1. InP/AlSb on GaAs(001): ML-HSE06+SOC (remark: this method failed a lab check) hole barrier from the first layer into the second -1.0 eV
2. amorphous As54In2Se44: ML-r²SCAN+rVV10 (remark: a learned potential made the glass) density 4.6 g/cm³
3. Sn5AgAs4 (I4/mmm): ML-DFT (r2SCAN) plasma frequency 6.7 eV
4. BaMg2Sb2(0001) on YGaAs2(100) [P-4m2] [zincblende (110)]: ML-r²SCAN+rVV10 (remark: this method failed a lab check) work of separation 0.9 J/m²
5. In2HgEr (P4/mmm): ML-DFT (r2SCAN) formation energy -0.5 eV/atom
6. a-SiO2/a-HfO2 (oxide layer: 50% Dy + 50% Ti): ML-DFT (r2SCAN) (remark: a learned potential made the glass; this method failed a lab check; the HfO2 is largely crystalline) threshold shift -0.19 V
7. ScGe2(010) on BeO2H2(001): ML-r²SCAN+rVV10 (remark: this method failed a lab check) work of separation 0.9 J/m²
8. Hg3CuMn2Se2S8 (P222), at 300 K: ML-DFT (r2SCAN) isotopically pure lattice thermal conductivity 0.9 W/(m K)
9. NiNbMgO5 (110) surface (Cmc2_1), from the bulk band edges: ML-hybrid DFT (HSE06) ionization energy 7.2 eV
10. Ta37N38 (R-3): ML-DFT (r2SCAN) shear modulus 191 GPa
11. NbMg7Si2N9 (111) surface (P2_1/m), from the bulk band edges: ML-DFT (r2SCAN) ionization energy 4.0 eV
12. AgNbO3/Sr0.5Ca0.5HfO3 on La0.5Bi0.5ScO3(001): an ML model of a dielectric-dependent hybrid+SOC (remark: this method failed a lab check) hole barrier from the first layer into the second 1.3 eV
13. a-SiO2/a-HfO2 (oxide layer: 50% La + 50% Te): ML-DFT (r2SCAN) (remark: a learned potential made the glass; this method failed a lab check; the HfO2 is largely crystalline) threshold shift -0.63 V
14. amorphous strontium silicon tantalum oxide (Si/(Sr+Si+Ta) = 0.33, Ta/(Sr+Si+Ta) = 0.29): ML-DFT (r2SCAN) (remark: a learned potential made the glass) formation energy -3.1 eV/atom
15. scheelite-type calcium selenate, La atom occupying a Ca lattice site: ML-hybrid DFT (HSE06) (remark: further charges may be stable) transition level above valence band (+1/0) 4.5 eV
16. La4Se7S (P1), Se vacancy: ML-hybrid DFT (HSE06) (remark: further charges may be stable) transition level above valence band (0/-1) 0.5 eV
17. Al3Ge3BiSb2O15 (P-1): ML-hybrid DFT (HSE06) estimated band gap 4.3 eV
18. KNbxSb1−xO3 (x = 0.75)–KNbO3 heterointerface on a (001) BaZr0.75Ti0.25O3 substrate: an ML model of a dielectric-dependent hybrid+SOC (remark: this method failed a lab check) electron barrier from the first layer into the second -0.1 eV
19. FeNi7Ge2Pb14F48 (C2/m): ML-r²SCAN+U hole mass 45 m_e
20. GdIrH6 (R-3m), B on Gd's site: ML-hybrid DFT (HSE06) (remark: further charges may be stable) transition level above valence band (0/-1) 2.7 eV
21. germanium diphosphide (R3), P–Ge antisite pair, charge: 0: ML-r²SCAN+rVV10 energy to exchange two nearby atoms 0.3 eV
22. ScTaO4(010) on Ag2SeO4(001): ML-r²SCAN+rVV10 (remark: this method failed a lab check) work of separation 1.0 J/m²
23. Ra3SiO5 (010) surface (Imm2): ML-DFT (r2SCAN) surface energy 0.6 J/m2
24. V4Ca3Sr3H4O18 (P-1): ML-r²SCAN+U estimated band gap 4.0 eV